{"formula": "La2ZnPd3O10", "sg": "P1", "xc": "ML-DFT-r2SCAN", "total integrated IR intensity [km/mol]": 10583}
{"formula": "BaAu₂SiSe₄", "sg": "I222, No. 23", "xc": "ML-r2SCAN+rVV10 and r2SCAN", "total integrated IR intensity [km/mol]": 1320}